# Output of a DFT surrogate for real and hypothetical materials (not first-principles results)

amorphous Al1O0.33N0.78 on monolayer MoSe2 by ML-r²SCAN with hybrid band edges (remark: a learned potential made the glass; this method failed a lab check) → electron barrier 1.25 eV
Yb3Bi3Cl2O8 [I-43m] by ML-DFT (r2SCAN) (remark: without LO-TO splitting) → highest zone-center phonon 633 cm⁻¹